compound, symmetry, system, theory, remark, result
orthorhombic Al2 N2 O3 Sn1 Sr1, "P212121, No. 19", -, ML-r2SCANh, -, static dielectric constant 11.8
InSb/In0.875Al0.125Sb on CdTe(001), -, -, ML-HSE06+SOC, this method failed a lab check, hole barrier from the first layer into the second 0.08 eV
monoclinic Ag1 Ga4 P3 Se2, "C2, No. 5", temperature: 300, ML-r2SCAN+rVV10, -, mean lattice thermal conductivity with one isotope of each element at 300 K by the Boltzmann equation in r2SCAN 3.3 W/(m K)
ZnS0.6875Te0.3125/ZnTe on InP(001), -, -, ML-HSE06+SOC, this method failed a lab check, electron barrier from the first layer into the second 0.81 eV
cubic Cu3 La3 Se2 Sn2, "I213, No. 199", V(La), ML-r2SCAN with HSE06 band edges, further charges may be stable, transition level above valence band (0/-1) 0.00 eV
monoclinic In1 Sc1 Sr2 Te5, "Cm, No. 8", -, ML-r²SCAN, -, electronic permittivity by r2SCAN 8.2
triclinic B1 Mn1 O5, "P1, No. 1", -, ML-HSE06, -, estimated band gap 2.24 eV
tetragonal Ni1 Rh1 Zn2, "P4/mmm, No. 123", -, ML-r²SCAN, -, estimated band gap 0.00 eV